Approximate values: calculated results with some random noise added.

For a substitutional P atom complexed with a substitutional B atom in diamond-cubic Ge, the approximate HSE06 binding energy (positive if they attract) (between neutral defects) is about 1.18 eV.
Based on approximate HSE06, the binding energy (positive if they attract) (between neutral defects) for a Hf dopant on an Al site complexed with a Be dopant on an Al site in 2H-AlN is estimated at about 5.48 eV.
Result for a Si dopant on an In site complexed with a N dopant on an O site in bixbyite In2O3, approximate HSE06 level, binding energy (positive if they attract) (between neutral defects): about 1.35 eV.
Applied to an interstitial H atom complexed with a P dopant on a Te site in zinc-blende CdTe, approximate HSE06 gives the binding energy (positive if they attract) (between neutral defects) as 2.81 eV.
Entry for a Ge dopant on an Y site complexed with a Ge dopant on an Y site in bixbyite O3Y2: approximate HSE06 binding energy (positive if they attract) (between neutral defects) = about 2.5 eV.
Approximate HSE06 binding energy (positive if they attract) (between neutral defects) for a Mg dopant on a Si site complexed with a Ge dopant on a Si site in 4H-CSi: about 0.17 eV.
Evaluating the binding energy (positive if they attract) (between neutral defects) for an interstitial Li atom complexed with a Be dopant on a Ga site in beta-Ga2O3 (C2/m, monoclinic) with approximate HSE06 gives 4.12 eV.
Checked the approximate HSE06 binding energy (positive if they attract) (between neutral defects) for a S dopant on an O site complexed with a F dopant on an O site in monoclinic HfO2 (P2_1/c, monoclinic) (remark: a level of F_O–S_O may be missing) and got about 0.2 eV.
The approximate HSE06 prediction for the binding energy (positive if they attract) (between neutral defects) of a substitutional Zn atom complexed with a substitutional P atom in Si-I is about 1.5 eV.
If you need the binding energy (positive if they attract) (between neutral defects) for a La dopant on a Hf site complexed with a F dopant on an O site in monoclinic HfO2, approximate HSE06 gives about 5.5 eV.
The value we adopt for the approximate HSE06 binding energy (positive if they attract) (between neutral defects) of S on O's site next to Sn on Ga's site in beta-Ga2O3 (C2/m) is -0.34 eV.
With approximate HSE06, the binding energy (positive if they attract) (between neutral defects) for interstitial F next to interstitial O in diamond-cubic Ge (Fd-3m) is 0.45 eV.
